Estimates from a network trained on simulations for materials that may not exist (not first-principles results)

ML-r²SCAN run on Pb3Cu2S2O12 [Cc], (010) surface finished: surface energy = 0.52 J/m²
ML-r²SCAN run on BeIr2 [No. 141], (211) surface plane finished: surface energy = 2.49 J/m²
ML-r²SCAN+rVV10 run on Na4CuAgBi2 [C2/m], (023) surface finished: surface energy = 0.46 J/m²
ML-GGA-PBEsol run on Ti3B2 [No. 127], (100) surface plane finished: surface energy = 2.86 J/m²
ML-r²SCAN run on Ag2HgZn2 [R-3m], (01-15) surface finished: surface energy = 0.68 J/m²
ML-r²SCAN run on CsPt6Te2 [No. 69], (011) surface plane finished: surface energy = 0.52 J/m²
ML-r²SCAN run on Sc8Te4Se3 [C2/m], (001) surface finished: surface energy = 0.56 J/m²
ML-r²SCAN run on V6TcAu [No. 229], (211) surface plane finished: surface energy = 2.95 J/m²
ML-r²SCAN run on La2RhIrO6 [No. 12], (010) surface plane finished: surface energy = 1.55 J/m²
ML-r²SCAN run on Sc7O6N [No. 148], (0001) surface plane finished: surface energy = 1.51 J/m²
ML-r²SCAN run on AlReAu [No. 74], (001) surface plane finished: surface energy = 1.48 J/m²
ML-GGA-PBEsol run on In7Si2 [No. 166], (10-17) surface plane finished: surface energy = 0.46 J/m²
ML-r²SCAN run on Ni2Be11 [I-43m], (100) surface finished: surface energy = 2.44 J/m²
ML-r²SCAN run on Sc9Te2As3S4 [No. 12], (131) surface plane finished: surface energy = 0.56 J/m²
ML-r²SCAN run on ScIrAl [No. 63], (011) surface plane finished: surface energy = 1.71 J/m²
ML-r²SCAN run on CrFeNi2 [No. 4], (210) surface plane finished: surface energy = 2.33 J/m²